compound & space group & case & method & remark & result \\
\hline
MgO(100) [Fm-3m] on a ZrCoBi(110) [F-43m] substrate & - & - & ML-r2SCAN+rVV10 & this method failed a lab check & ideal work of separation 0.78 J m⁻² \\
La4Rh3 on a 4H-SiC(0001) substrate & - & - & ML-r2SCAN with HSE06 band edges & this method failed a lab check & n-type SBH 1.11 eV \\
In(101) [I4/mmm] on a Rb2O(100) [Fm-3m] substrate & - & - & ML-r2SCAN+rVV10 & this method failed a lab check & ideal work of separation 0.43 J m⁻² \\
Cu3P & Cmcm & - & ML-r2SCAN meta-GGA & - & modulus of elasticity in shear 42.6 GPa \\
Re3Au on amorphous HfSiO4 with 4.5 O/nm² between them & - & - & ML-r2SCAN meta-GGA & a learned potential made the glass & work of adhesion Wad for rigid separation 1.21 J m⁻² \\
MgSiAsP & I212121 & Se in an interstitial position & an ML model of the study of a defect (r2SCAN, against HSE06's band edges) & further charges may be stable & formation energy of the defect with the Fermi level at mid-gap, under growth conditions that favour it 2.92 eV \\
CdCr2Se3S(010) surface & Imm2 & from the bulk band edges & ML-r2SCAN meta-GGA & - & VBM depth below vacuum 5.69 eV \\
elpasolite K2NaInF6 & - & - & ML-r2SCAN meta-GGA & - & effective mass of a hole (m*h) 5.3 m0 \\
SmRh(110) [Pm-3m] deposited on Ag2BaGeS4(110) [I-42m] & - & - & ML-r2SCAN+rVV10 with HSE06 band edges & this method failed a lab check; 4f levels left out & n-type SBH 0.38 eV \\
KBa6Li2AcIn2Bi8 & C2 & - & ML-HSE06 hybrid DFT & - & predicted bandgap 0.79 eV \\
MgSn2O5 & Cmcm & H in an interstitial position & ML-HSE06 hybrid DFT & further charges may be stable & transition level ε(+/0) measured from the VBM 3.59 eV \\
Ba3Au4Sn4 & Immm & neutral Sn vacancy, Sn-rich & ML-r2SCAN meta-GGA & - & formation enthalpy 1.24 eV \\
ScCuTi & P-6m2 & - & ML-r2SCAN meta-GGA & - & predicted bandgap 0.00 eV \\
MgBi2Br2 & R-3m & - & ML-r2SCAN+rVV10 & - & E_form -0.86 eV per atom \\
Zr & P63/mmc & dilute-limit Si incorporation & ML-r2SCAN meta-GGA & - & solution energy relative to the elemental solute -0.98 eV \\
AuBi2 & Pa-3 & - & ML-r2SCAN meta-GGA & - & modulus of elasticity in shear 18.1 GPa \\
ZnAg4PdCl8 & Cmce & - & ML-r2SCAN meta-GGA & - & E_form -0.81 eV per atom \\
Sc5Pd4Pt & P4/mmm & - & ML-r2SCAN meta-GGA & - & E_form -1.00 eV per atom \\
crystalline TiVN2 on amorphous ZrO2 & - & - & ML-r2SCAN meta-GGA & a learned potential made the glass & work of adhesion Wad for rigid separation 1.84 J m⁻² \\
amorphous Si0.63Hf0.3B0.07O1.96 & - & - & ML-r2SCAN+rVV10 & a learned potential made the glass & formation energy relative to the pure elements -3.13 eV per atom \\
Ba2GeO4 & Pnma & N atom occupying a Ge lattice site & ML-r2SCAN with HSE06 band edges & further charges may be stable & transition level ε(+/0) measured from the VBM 3.08 eV \\
Ca5AuSn3 & P63/mcm & - & ML-r2SCAN meta-GGA & - & bare plasma frequency ωpl 2.32 eV \\
NbReMn3P5 & Pnnm & - & ML-r2SCAN+rVV10 & - & predicted bandgap 0.00 eV \\
Hf4GaSi3 & Pmm2 & - & ML-r2SCAN meta-GGA & - & bare plasma frequency ωpl 3.83 eV \\
TiAl(101) on YF3(001) (β-YF3 structure) & - & - & ML-r2SCAN+rVV10 & this method failed a lab check & ideal work of separation 0.93 J m⁻² \\
monolayer MoSe2 on NiSi2(110) & - & - & ML-r2SCAN+rVV10 with HSE06 band edges & this method failed a lab check & n-type SBH 0.99 eV \\
KInZrO4(110) surface & P4122 & - & ML-r2SCAN meta-GGA & - & surface energy σ 0.82 J m⁻² \\
monolayer WSi2N4 on CoSi2(111) & - & - & ML-r2SCAN+rVV10 & - & work of adhesion W_adh for rigid separation 0.34 J m⁻² \\
YCoNi4GeP2 & I4mm & - & ML-r2SCAN meta-GGA & - & modulus of elasticity in shear 78 GPa \\
AgAlSiS4 & I-4 & - & ML-DD-RSH-CAM with spin-orbit coupling & - & predicted bandgap 4.70 eV \\
SrZrO3 & Pnma & interstitial F & an ML model of the study of a defect (r2SCAN, against HSE06's band edges) & further charges may be stable & formation energy of the defect with the Fermi level at mid-gap, under growth conditions that favour it 1.26 eV \\
Ni7Mg & Fm-3m & - & ML-r2SCAN meta-GGA & - & bulk modulus K 184 GPa \\